Surrogate-model predictions

Within ML-predicted r2SCAN+rVV10, Fd3̄m LuIr₂(100) on Pm3̄m FeCo(110) is found to have a work of separation of 3.99 J/m².
Within ML-predicted r2SCAN+rVV10, P63/mmc TaS2(0001) on Pm-3m MgAu(111) is found to have a work of separation of 1.59 J/m².